Rough figures, taken from calculations and perturbed at random

Formula, Case, Method, Remark, Transition level above valence band (+5/+3) [eV]
ferroelectric orthorhombic HfO2, Mg–N complex (Mg_Hf–N_O), approximate HSE06, the host may rearrange around Mg_Hf–N_O(+5); Mg_Hf–N_O(+5) may not be converged, 0.78